Output of a DFT surrogate:

Sc2SnS4(201) [Pnma, #62], from the bulk band edges by ML-HSE06 hybrid DFT → electron affinity 4.0 eV